cubic VN (100) on a trigonal Hf$_{2}$N$_{2}$S (01-11) substrate / ML-r2SCAN+rVV10 with HSE06 band edges (remark: this method failed a lab check) / n-SBH 0.36 eV
tetragonal Ho1 In4 Pd15 in P4/mmm, (1 1 5) facet / ML-RPBE / ΔE_H (RPBE) -0.53 eV
tetragonal Cr2 Ni9 Pd4 Ti2 in I4/mmm / ML-r2SCAN meta-GGA / Drude plasma energy ħΩ_p 2.69 eV
cubic Ba2 Ni2 Si2 Ti1 in Fm-3m, neutral missing Ni atom, in the nickel-rich limit / ML-r2SCAN meta-GGA / formation energy E$_{f}$ 1.50 eV
tetragonal Al2 Mg1 O14 Si5 in P4$_{2}$22 / ML-r2SCAN meta-GGA (remark: without LO-TO splitting) / highest phonon wavenumber at q = 0 (without LO–TO splitting) 1222 cm⁻¹
MgZrO3 in R-3, (01-12) surface / ML-r2SCAN meta-GGA / energy of fluorine adsorption with the regularized-restored SCAN (r²SCAN) functional 0.52 eV
orthorhombic Hf1 La2 Ni1 P5 Pd4 in Amm2, neutral missing La atom, in the lanthanum-rich limit / ML-r2SCAN meta-GGA / formation energy E$_{f}$ 4.90 eV
Sr8Mg3FeW4O24 in C2/m / ML-HSE06 hybrid DFT / predicted VBM–CBM gap 1.75 eV
orthorhombic B6 Cr2 Sm1 in Imma / ML-r2SCAN meta-GGA / electron-phonon resistivity at 300 K 33.4 uOhm cm
triclinic C$_{22}$H$_{28}$MnN$_{4}$O$_{6}$ in P-1 / ML-r2SCAN+rVV10 / m$_{e}$* 6.6 m0
PbRhO3 in Cmcm / ML-DFT (PBEsol) / electron-phonon resistivity at 300 K 67 uOhm cm
monolayer PbI2 on VS2 / ML-r2SCAN+rVV10 / unrelaxed separation energy per unit area 0.21 J/m²
bcc Mo (110) on a tetragonal PbTiO$_{3}$ (100) substrate / ML-r2SCAN+rVV10 with HSE06 band edges (remark: this method failed a lab check) / n-SBH 0.30 eV
amorphous Mo45B12Ni28Zr15 / ML-r2SCAN meta-GGA (remark: a learned potential made the glass; the modulus is about 15% above a fully relaxed glass's) / Young's modulus of elasticity 150 GPa
MgSe$_{0.625}$Te$_{0.375}$/In$_{0.75}$Ga$_{0.25}$As, pseudomorphic on InP(001) / ML-HSE06+SOC (remark: this method failed a lab check) / barrier height for holes going from MgSe$_{0.625}$Te$_{0.375}$ to In$_{0.75}$Ga$_{0.25}$As -0.94 eV
a-Ge$_{49}$Si$_{9}$As$_{6}$Te$_{36}$ (at.%) / ML-r2SCAN meta-GGA (remark: a learned potential made the glass) / static dielectric constant ε$_{0}$ 23.7
hexagonal Hf$_{2}$S (10-12) on a cubic CaO (100) substrate / ML-r2SCAN+rVV10 with HSE06 band edges (remark: this method failed a lab check) / n-SBH 0.77 eV
Fm-3m CaO(100) on Pm-3m LaPd3(100) / ML-r2SCAN+rVV10 (remark: this method failed a lab check) / W$_{sep}$ 1.39 J/m²
BaSn0.5Ge0.5O3/SrZrO3 on KNbO3(001) / an ML model of a dielectric-dependent hybrid+SOC (remark: this method failed a lab check) / barrier height for electrons going from BaSn$_{0.5}$Ge$_{0.5}$O$_{3}$ to SrZrO$_{3}$ 3.62 eV
I4/mmm VNi3(101) on Fd-3m Ge(110), fit 2 / ML-r2SCAN+rVV10 (remark: this method failed a lab check) / W$_{sep}$ 3.98 J/m²
O28H20N6 in P-1 / ML-r2SCAN+rVV10 / hole effective mass 31.3 m0
amorphous Si53Al29Ta18 oxynitride with 21% N / ML-HSE06 hybrid DFT (remark: a learned potential made the glass) / predicted E$_{g}$ including tail states 3.85 eV
1L ZrSe$_{2}$ supported on Ti (10-11) / ML-r2SCAN+rVV10 with HSE06 band edges (remark: this method failed a lab check) / n-SBH 0.41 eV
a-Al$_{0.43}$B$_{0.26}$Si$_{0.2}$Mg$_{0.11}$O$_{1.37}$N$_{0.12}$ / ML-r2SCAN+rVV10 (remark: a learned potential made the glass) / density ρ 2.65 g cm⁻³